Properties predicted by machine learning for known or invented materials (not simulated directly):

[ML-r²SCAN] Ba2PuSbO6 (space group Cmmm) (remark: without LO-TO splitting): top optical phonon = 703 cm-1
[ML-r²SCAN] Ag3RhF6 (space group C2/m) (remark: without LO-TO splitting): top optical phonon = 520 cm-1
[ML-r²SCAN] GaLuN2 (space group I-42d) (remark: without LO-TO splitting): top optical phonon = 673 cm-1
[ML-r2SCAN+rVV10] Ag2BiInS4 (space group Pmn21) (remark: without LO-TO splitting): top optical phonon = 334 cm-1
[ML-r2SCAN+U] Cd3V2O8 (space group P-1) (remark: without LO-TO splitting): top optical phonon = 904 cm-1
[ML-r²SCAN] Ti₃Y₂Ca₃O₁₂ (space group Ia-3d, cubic) (remark: without LO-TO splitting): top optical phonon = 839 cm-1
[ML-r²SCAN] SrPd(PO4)2 (space group C2/m) (remark: without LO-TO splitting): top optical phonon = 1177 cm-1
[ML-r2SCANh] K₃SbO₃ (space group P2₁3, cubic) (remark: without LO-TO splitting): top optical phonon = 694 cm-1
[ML-r²SCAN] NbLiRa₃Si₃O₁₂ (space group P-1, triclinic) (remark: without LO-TO splitting): top optical phonon = 1048 cm-1
[ML-r2SCAN+U] NiGeO₂ (space group P1, triclinic) (remark: without LO-TO splitting): top optical phonon = 736 cm-1
[ML-r²SCAN] SnZnRu₂ (space group P4/mmm, tetragonal) (remark: without LO-TO splitting): top optical phonon = 236 cm-1
[ML-r2SCAN+U] MnMg₅O₆ (space group C2/m, monoclinic) (remark: without LO-TO splitting): top optical phonon = 598 cm-1